Compound	Symmetry	Case	Method	Remark	Result
GeSeS glass (atomic ratio Ge:Se:S = 23:52:25)	-	-	ML-r2SCAN+rVV10	a learned potential made the glass	mass per unit volume 3.6 g/cm³
V₆C₅	C2/m	(001) surface	ML-r2SCAN	-	surface energy per unit area 2.8 J/m²
Si₂₃.₉B₇.₄Al₃.₉O₆₄.₈ glass	-	-	ML-r2SCAN with HSE06's shift	a learned potential made the glass; this method failed a lab check	estimated band gap energy by the Tauc method 7.6 eV
Ti₃AlBIr	Pm3̄n	(211) surface	ML-r2SCAN	-	workfunction 3.8 eV
Ta6Si3Ge	P2221	-	ML-r2SCAN	-	elastic shear modulus 124 GPa
amorphous Sc44Al40Hf16 oxide	-	-	ML-r2SCAN+rVV10	a learned potential made the glass	mass per unit volume 4.7 g/cm³
gadolinium oxyorthosilicate	C2/c	nitrogen at the oxygen position	ML-DD-RSH-CAM	further charges may be stable	(-/0) CTL above the VBM 3.7 eV
Ge₁₈.₈Bi₁₇.₄O₆₃.₈ glass	-	-	ML-r2SCAN+rVV10	a learned potential made the glass	mass per unit volume 6.6 g/cm³
AgBi12Au7Se22	R32	-	ML-r2SCAN+rVV10	-	incompressibility 45 GPa
ScCoP	Pnma	-	ML-PBEsol with spin–orbit coupling	-	electrical resistivity at 300 K 93 micro-ohm cm
Mg₅Mn₂Zn₁₂Se₁₉	I4̄m2	(100) surface, from the bulk band edges	ML-r2SCAN	-	ionization potential 5.9 eV
La₀.₈Y₀.₂O₁.₂₉N₀.₁₄/4H-SiC interface	-	-	ML-r2SCAN with hybrid band edges	a learned potential made the glass; this method failed a lab check	conduction-edge offset (La₀.₈Y₀.₂O₁.₂₉N₀.₁₄ minus 4H-SiC) 0.0 eV
Ge₂Si	Cmcm	-	ML-r2SCANh	-	electronic dielectric constant 13
orthorhombic perovskite-type NaTaO₃(010) with a CuPd(110) overlayer	-	-	ML-r2SCAN+rVV10	this method failed a lab check	work of separation 0.7 J/m²
Zn₃₃.₃Sn₈.₅Al₃.₁O₅₅.₁ glass	-	-	ML-r2SCAN+rVV10	a learned potential made the glass	energy of formation -1.7 eV/atom
beta-tungsten	-	dilute Pd impurity	ML-r2SCAN	-	solution energy relative to the elemental solute 0.7 eV